Machine-learning estimates, not calculations

| Compound | Functional | Remark | Work of separation [J m-2] |
|---|---|---|---|
| rock-salt InTe(111)/trigonal Ho₂O₂Se(01-11) stack | ML-estimated r2SCAN+rVV10 | this method failed a lab check: work of separation | 0.59 |
| Fd-3m Ge(100) on R3m InSe(0001) | ML-estimated r2SCAN+rVV10 | - | 0.36 |
| cubic KBr(110)/trigonal CaZn₂P₂(10-11) stack | ML-estimated r2SCAN+rVV10 | - | 0.41 |
| tetragonal CuAl₂(101)/cubic AuZn(111) stack | ML-estimated r2SCAN+rVV10 | - | 2.35 |
| hexagonal NbSi₂(0001)/tetragonal SnO₂(100) stack | ML-estimated r2SCAN+rVV10 | this method failed a lab check: work of separation | 2.21 |
| cubic RuAl(110)/cubic KCl(100) stack | ML-estimated r2SCAN+rVV10 | this method failed a lab check: work of separation | 0.44 |
| rhombohedral Pd₂₀Te₇(01-12)/cubic CdTe(110) stack | ML-estimated r2SCAN+rVV10 | this method failed a lab check: work of separation | 1.13 |
| Fm-3m CaF2(111) on R-3m NaYS2(10-11) | ML-estimated r2SCAN+rVV10 | - | 0.72 |
| Na(110) deposited on MoC(10−10) | ML-estimated r2SCAN+rVV10 | this method has passed no lab check, and failed one on pairs that react | 1.78 |
| hexagonal C(0001)/rhombohedral Ca₂PI(10-14) stack | ML-estimated r2SCAN+rVV10 | this method failed a lab check: work of separation | 0.22 |
| β-Mo₂N(001)/hexagonal LaSeF(10-14) stack | ML-estimated r2SCAN+rVV10 | this method failed a lab check: work of separation | 1.38 |
| cubic InAs(111)A/rhombohedral KSmS₂(0001) stack | ML-estimated r2SCAN+rVV10 | - | 0.25 |
| CrB-type TaB(010)/cubic La₂O₃(110) stack | ML-estimated r2SCAN+rVV10 | this method failed a lab check: work of separation | 1.79 |
| L12 ScRh₃(111)/hexagonal BaNiO₃(10-10) stack | ML-estimated r2SCAN+rVV10 | this method failed a lab check: work of separation | 1.66 |
| tetragonal Zr₅Te₄(110)/cubic YSb(100) stack | ML-estimated r2SCAN+rVV10 | - | 0.68 |
| cubic LaPb₃(111)/rhombohedral CdCl₂(0001) stack | ML-estimated r2SCAN+rVV10 | this method failed a lab check: work of separation | 0.28 |